orthorhombic AlLiMgP2 (Pna21, No. 33) was studied in ML-HSE06, where its estimated electronic band gap equals 2.50 eV.
Fm-3m Al(110) on P63/mmc La(0001) was studied in ML-r2SCAN+rVV10 (remark: this method failed a lab check), where its W_sep equals 2.29 J/m^2.
Within ML-r2SCAN+rVV10, amorphous Sb8Se92 (remark: a learned potential made the glass) is found to have a Young modulus of 12.6 GPa.
monoclinic C4Li10N2O (P21/c, No. 14) was studied in ML-HSE06, where its estimated electronic band gap equals 2.69 eV.
tetragonal Cu3La5Pd2S10 (P4/n, No. 85) was studied in ML-r2SCAN+rVV10, where its hole mass equals 1.75 mₑ.
monoclinic H3ISi (P21/c, No. 14) was studied in ML-r2SCAN+rVV10, where its hole mass equals 2.49 mₑ.
Within ML-r2SCAN, triclinic As4Ba3F7RbZn3 (P-1, No. 2) is found to have a shear modulus of elasticity of 21.8 GPa.
triclinic BaGdN11Si5Sr4 (P-1, No. 2) was studied in ML-r2SCAN, where its average lattice thermal conductivity κL at 300 K without isotope scattering (Boltzmann transport equation, r2SCAN) equals 2.63 W/(m·K).